Estimates for ideal, clean interfaces

TaSi2(0001) [P6_422] on top of YSi2(10-10) [P6/mmm]
functional: ML-predicted r2SCAN+rVV10
work of separation: 2.6 J m-2